Rough figures, taken from calculations and perturbed at random.

The approximate r2SCAN+rVV10 with HSE06 band edges functional places the CBO (GeBi<sub>2</sub>Te<sub>4</sub> − MoSeTe) for GeBi2Te4 on MoSeTe at about -1.43 eV.
Question: For a bilayer with MoTe<sub>2</sub> on top of BiBrTe, what is the CBO (MoTe<sub>2</sub> − BiBrTe) in approximate r2SCAN+rVV10 with HSE06 band edges? Answer: about 1.09 eV.
The predicted CBO (BiITe − SnSe<sub>2</sub>) for a bilayer with BiITe on top of SnSe<sub>2</sub>, using approximate r2SCAN+rVV10 with HSE06 band edges, is 0.68 eV.
At the approximate r2SCAN+rVV10 with HSE06 band edges level, the CBO (MoSTe − MoSeS) for a bilayer with MoSTe on top of MoSeS is 0.6 eV.
Within the approximate r2SCAN+rVV10 with HSE06 band edges approximation, the CBO (BN − LaOBr) for a bilayer with BN on top of LaOBr takes the value 1.47 eV.
Going by approximate r2SCAN+rVV10 with HSE06 band edges, the CBO (ZrS<sub>3</sub> − In<sub>2</sub>Se<sub>3</sub>-oct) for a bilayer with ZrS<sub>3</sub> on top of In2Se3-oct should be about 0.8 eV.
We report the approximate r2SCAN+rVV10 with HSE06 band edges CBO (BiITe − PtSe<sub>2</sub>) for a bilayer with BiITe on top of PtSe<sub>2</sub> as -0.62 eV.
The CBO (InSe − HfNI) that approximate r2SCAN+rVV10 with HSE06 band edges assigns to a bilayer with InSe on top of HfNI is -0.3 eV.
This section concerns a bilayer with WSi<sub>2</sub>N<sub>4</sub> on top of MoTeS, whose CBO (WSi<sub>2</sub>N<sub>4</sub> − MoTeS) in approximate r2SCAN+rVV10 with HSE06 band edges is 1.7 eV.
When a bilayer with In2Se3-tet on top of Mo<sub>0.25</sub>W<sub>0.75</sub>Te<sub>2</sub> is treated with approximate r2SCAN+rVV10 with HSE06 band edges, the CBO (In<sub>2</sub>Se<sub>3</sub>-tet − Mo<sub>0.25</sub>W<sub>0.75</sub>Te<sub>2</sub>) is -0.6 eV.
With approximate r2SCAN+rVV10 with HSE06 band edges, the CBO (WTe<sub>2</sub> − Mo<sub>0.5</sub>W<sub>0.5</sub>Te<sub>2</sub>) for a bilayer with WTe<sub>2</sub> on top of Mo<sub>0.5</sub>W<sub>0.5</sub>Te<sub>2</sub> is 0.1 eV.
If approximate r2SCAN+rVV10 with HSE06 band edges is used for a bilayer with In2Se3-tet on top of CdI<sub>2</sub>, the resulting CBO (In<sub>2</sub>Se<sub>3</sub>-tet − CdI<sub>2</sub>) is -0.86 eV.
Q: What is the approximate r2SCAN+rVV10 with HSE06 band edges CBO (LaOI − HfS<sub>2</sub>) for a bilayer with LaOI on top of HfS<sub>2</sub>? A: 2.70 eV.
Approximate r2SCAN+rVV10 with HSE06 band edges predicts the CBO (ZrNCl − In<sub>2</sub>Se<sub>3</sub>-oct) for ZrNCl on In2Se3-oct to be about 0.63 eV.
Using approximate r2SCAN+rVV10 with HSE06 band edges, we find that the CBO (ZrSe<sub>2</sub> − PtTeS) for a bilayer with ZrSe<sub>2</sub> on top of PtTeS is about 0.4 eV.
